At the ML-HSE06 on a learned potential's paths level, V migration by the vacancy mechanism in Cu2NiV2O8 (C2/m) (charge: 1, path: the easiest) shows a migration barrier of 1.93 eV.

According to ML-HSE06 on a learned potential's paths, interstitial Cu (Cu_i) diffusion in Cu2FeAlO5 (Pna21) (ion charge: 1, path: the easiest) has a migration barrier of 0.40 eV.

At the ML-r2SCAN on a learned potential's paths level, interstitial Sc (Sc_i) diffusion in ScFe2Si2 (Pm-3m) (path: the easiest) shows a migration barrier of 0.87 eV.

According to ML-HSE06 on a learned potential's paths, interstitial Zn (Zn_i) diffusion in ZnIrAu2 (P21/c) (path: the easiest) has a migration barrier of 0.54 eV.

At the ML-r2SCAN on a learned potential's paths level, Fe migration by the vacancy mechanism in Fe (Fm-3m) (path: the easiest) shows a migration barrier of 0.66 eV.

According to ML-r2SCAN on a learned potential's paths, Y vacancy (V_Y) diffusion in Na3Pr2YO6 (C2/m) (ion charge: 2, path: the easiest) has a migration barrier of 2.66 eV.

According to ML-r2SCAN on a learned potential's paths, Ca vacancy (V_Ca) diffusion in CaPtGaN (P4/nmm) (path: the easiest) has a migration barrier of 1.58 eV.

At the ML-HSE06 on a learned potential's paths level, Ca vacancy (V_Ca) diffusion in Ca2Cu2HfS5 (C2/m) (ion charge: 2, path: the easiest) shows a migration barrier of 0.99 eV.